Q: What does ML-r²SCAN give for Sr3Ge4Zn4 [Immm]?
A: The predicted band gap is 0.0 eV.

Task: estimate the ML-HSE result for monoclinic Sr$_2$SnO$_2$Se$_2$ [C2/m].
Answer: electronic permittivity 5.1

Q: What does ML-HSE give for the (0 0 1) face of monoclinic La$_2$CuS$_4$ [P2$_1$/c] (from the bulk band edges)?
A: The ionization energy is 5.3 eV.

Q: What does ML-r2SCAN+rVV10 with HSE06 band edges give for P42/nmc HfO2(100) on 4H SiC(11-20)?
A: The valence offset (film less substrate) is -3.1 eV.

Task: estimate the ML-r2SCAN with HSE06 band edges result for interstitial Si in Ca2Si7O16 [P-4b2] (in the growth that favours it most) (remark: further charges may be stable).
Answer: formation energy with Fermi level in mid gap 3.4 eV

Q: What does ML-r2SCAN+rVV10 with HSE06 band edges give for a hexagonal WC(10$\bar{1}$0) contact on tetragonal CdGeAs$_2$(110) (remark: this method failed a lab check)?
A: The electron barrier is -0.2 eV.

Task: estimate the ML-r²SCAN result for triclinic LiCaP$_3$O$_9$ [P$\bar{1}$].
Answer: bulk modulus 54 GPa

Q: What does ML-HSE06+SOC give for the Hg$_x$Mg$_{1-x}$S (x = 0.5)–In$_{0.125}$Ga$_{0.875}$As$_{0.6875}$Sb$_{0.3125}$ heterointerface on a (001) Si$_{0.1875}$Ge$_{0.8125}$ substrate (remark: this method failed a lab check)?
A: The electron barrier from the first layer into the second is 0.5 eV.